Provenance: each value below was estimated by a machine-learned model emulating the named method, and none was calculated or measured. Some random noise has been added.

Density functional theory with ML-predicted HSE06 puts the binding energy (positive if they attract) (between neutral defects) for a pair made of a Na interstitial and substitutional Ca in diamond-cubic Ge at 1.7 eV.
The ML-predicted r2SCAN result for the work of adhesion (energy per area to part the interface into relaxed surfaces, leaving the impurity where the energy is lower) of RuO$_2$(110) coated with Pt(111), with H at 6.4 atoms per nm² at the boundary (remark: not checked against measurements) is 1.2 J/m^2.
Here the Eb for neutral pair from neutral constituents (> 0 is attractive) for Bᵢ-Te_O in rutile (TiO₂) is given by ML-predicted HSE06 as -1.49 eV.
The ML-predicted HSE06 number for the binding energy (positive if bound) for neutral pair from neutral constituents of Ca on Ge's site next to interstitial Na in diamond-cubic Ge (Fd-3m) is 1.9 eV.
ML-predicted HSE06 puts the pairing energy (energy cost of separating the pair) for neutral pair from neutral constituents for the zinc–niobium complex (Znᵢ–Nb_{B}) in boron nitride (F4̄3m, #216) at -0.22 eV.
